Surrogate-model predictions

HfO2 [Pca21], B migration by the vacancy mechanism, polar orthorhombic, on Hf's site, paired with a vacancy of Hf, charge -5
functional: estimated DFT (r2SCAN)
migration barrier: 2.12 eV

zircon-type hafnium silicate, migration of the Mn interstitial, singly positive
functional: ML-estimated DFT (r2SCAN)
migration barrier: 0.67 eV

Si3N4 [P63/m], Se migration by the vacancy mechanism, β-phase, on N's site, paired with a vacancy of N, charge +2
functional: ML-predicted DFT (r2SCAN)
migration barrier: 5.11 eV

ordered ferroelectric HZO, migration of the Cr interstitial, net charge +6
functional: ML-estimated DFT (r2SCAN)
migration barrier: 2.35 eV